Estimated by a model fitted to DFT

We ran estimated r2SCAN+rVV10 on YSi(001) on Ta(110) and found that its work of separation is 3.09 J/m². We ran estimated r2SCAN+rVV10 on Hf(10-10) on ZrNi3(10-11) and found that its work of separation is 5.21 J/m².